{"compound": "non-crystalline Ag₇₂Ge₉S₁₉ (at.%)", "method": "ML-r2SCAN+rVV10", "remark": "a learned potential made the glass", "formation energy [eV atom⁻¹]": 0.04}
{"compound": "Pt(111) bonded to Pd₂Si(101̄1) (Fe2P type)", "method": "ML-r2SCAN+rVV10", "remark": "this method failed a lab check", "reversible work per unit area to separate the interface into two free surfaces [J/m^2]": 3.33}
{"compound": "ErAu on c-BN(110)", "method": "ML-DFT (r2SCAN)", "specific interface energy γi [J/m^2]": 2.64}
{"compound": "ThB₆ (100) surface", "space_group": "Pm3̄m", "method": "ML-DFT (r2SCAN)", "electron work function [eV]": 3.75}
{"compound": "Er3HfNb2", "space_group": "P-3", "method": "ML-r2SCAN+rVV10", "remark": "without LO-TO splitting", "ω_max(Γ) [cm^-1]": 180}
{"compound": "MgHg₂ZnTe₄ (100) surface", "space_group": "I4̄", "method": "ML-DFT (r2SCAN)", "E_surf [J/m^2]": 0.30}
{"compound": "PbTcO₃", "space_group": "P4₁32", "method": "ML-r2SCAN, quasi-harmonic to first order", "mean linear thermal expansion coefficient at 300 K from r2SCAN [ppm/K]": 5.9}
{"compound": "LiBe4N3", "space_group": "R-3m", "system": "interstitial Li, in the growth that favours it most", "method": "ML-r2SCAN with HSE06 band edges", "remark": "further charges may be stable", "formation energy ΔEf with the Fermi level at the center of the bandgap [eV]": 2.09}